About these data: all values are estimated by a machine-learned model of the named method and are neither calculated nor measured. Some random noise has been added.

Here the association energy (neutral pair from neutral constituents, positive means attraction) for Au on Si's site next to Ni on Hf's site in HfSiO4 (I41/amd) is given by surrogate HSE06 hybrid DFT as 1.2 eV.
Note that the surrogate HSE06 hybrid DFT binding energy of the complex (positive if bound) for neutral defects for Ca on Al's site next to interstitial Mn in zinc-blende AlAs (F-43m) is 2.2 eV.
The binding energy Eb (neutral pair from neutral constituents, energy cost of separating the pair) that surrogate HSE06 hybrid DFT assigns to a defect pair of rhenium incorporated on the indium sublattice and gold at an interstitial site in monoclinic indium gallium zinc oxide (InGaZnO4) (No. 10, long-range-ordered alloy) is about -0.2 eV.
Density functional theory with surrogate HSE06 hybrid DFT puts the binding energy (positive if they attract) (between neutral defects) for an interstitial fluorine atom complexed with a silver dopant on an aluminum site in θ-aluminum(III) oxide (C2/m, no. 12) at 1.07 eV.
The table lists the surrogate HSE06 hybrid DFT pairing energy (neutral defects, > 0 is attractive) for the P-Cr pair (P_Al–Cr_Al) in θ-Al₂O₃ (No. 12) as 0.3 eV.
Our surrogate HSE06 hybrid DFT estimate of the pairing energy (positive = bound) for neutral pair from neutral constituents for the scandium-silver pair (Scᵢ–Ag_Mo) in 2H-molybdenum(IV) sulfide (P6₃/mmc, hexagonal) is about 3.8 eV.
The surrogate HSE06 hybrid DFT binding energy E_b (positive if bound) for neutral defects for a vacancy of O next to W on Ce's site in ceria (CeO2) (Fm-3m) is 0.7 eV.
